ML estimates for possibly hypothetical materials (not simulated directly).

With ML-r2SCAN+U, we obtain for SrMn(CO3)2 (#148) (at 300 K) a lattice component of thermal diffusivity of 1.0 mm²/s.
Calculations on BaC2Se2N2 (#167) (at 300 K) with ML-r2SCAN meta-GGA yield a lattice component of thermal diffusivity of 0.5 mm²/s.
With ML-r2SCAN meta-GGA, we obtain for Ba2Sc2Se5 (#63) (at 300 K) a lattice component of thermal diffusivity of 0.9 mm²/s.
Calculations on TmMoO4Cl (#12) (at 300 K) with ML-r2SCAN meta-GGA yield a lattice component of thermal diffusivity of 1.1 mm²/s.
With ML-r2SCAN meta-GGA, we obtain for KMg2B13N17Cl (P21) (at 300 K) a lattice component of thermal diffusivity of 6 mm²/s.
Calculations on Tm(SeO3)Br (#62) (at 300 K) with ML-r2SCAN meta-GGA yield a lattice component of thermal diffusivity of 1.1 mm²/s.
With ML-r2SCAN+rVV10, we obtain for RbNdSe4 (#125) (at 300 K) a lattice component of thermal diffusivity of 1.3 mm²/s.
Calculations on Sr3ScRuTeO9 (P63mc) (at 300 K) with ML-r2SCAN meta-GGA yield a lattice component of thermal diffusivity of 0.8 mm²/s.
With ML-r2SCAN meta-GGA, we obtain for CdBeS2 (#13) (at 300 K) a lattice component of thermal diffusivity of 2.2 mm²/s.
Calculations on SrCl2 (#156) (at 300 K) with ML-r2SCAN+rVV10 yield a lattice component of thermal diffusivity of 0.9 mm²/s.
Calculations on MgNi3O4 (#8) (at 300 K) with ML-r2SCAN meta-GGA yield a lattice component of thermal diffusivity of 13 mm²/s.
Calculations on Rh(SeO4)Cl (#4) (at 300 K) with ML-r2SCAN meta-GGA yield a lattice component of thermal diffusivity of 2.4 mm²/s.